Machine-learning estimates for materials that may not exist (not first-principles results).

[ML-r2SCAN with HSE06 band edges] RuBrF4 (P1, #1), vacant Br site (VBr), optimal growth conditions for forming the defect (remark: further charges may be stable): defect formation energy with EF halfway between the VBM and CBM = 0.69 eV